ML-HSE06, of the electrons alone, at long wavelengths predicts that potassium tetratitanate in C2/m has a refractive index n of 1.94.
ML-DFT-r2SCAN gives Ti6Ga2N in I4/mmm a R at λ = 550 nm of 52.1 %.